# Predictions of a model fitted to DFT for materials that may not exist (not calculations)

ML-r2SCAN with HSE06 band edges gives the interface between RhGe and AlGaAs₂ (001) (remark: this method failed a lab check) an electron barrier of 0.97 eV.

ML-r2SCAN with HSE06 band edges predicts that the interface between ScCu₂Ga and GaN (101̄0) (remark: this method failed a lab check) has an electron barrier of 0.75 eV.

ML-r2SCAN with HSE06 band edges gives the interface between Ca₅Si₃ and ZnO (0001) (remark: this method failed a lab check) an electron barrier of -0.51 eV.

ML-r2SCAN with HSE06 band edges predicts that the interface between C₄₉-TiSi₂ and β-Ga₂O₃ (001) (remark: this method failed a lab check) has an electron barrier of 0.02 eV.

ML-r2SCAN with HSE06 band edges predicts that the interface between Au₃Zn and 3C-SiC (110) (remark: this method failed a lab check) has an electron barrier of 0.54 eV.

ML-r2SCAN with HSE06 band edges gives the interface between NbIr₃ and InAlP₂ (110) (remark: this method failed a lab check) an electron barrier of 1.00 eV.

ML-r2SCAN with HSE06 band edges predicts that the interface between VB₂ and Si (001), with interfacial Te (remark: this method failed a lab check) has an electron barrier of 0.36 eV.

ML-r2SCAN with HSE06 band edges gives the interface between FeGe and Ga₂AsSb (110) (remark: this method failed a lab check) an electron barrier of 0.09 eV.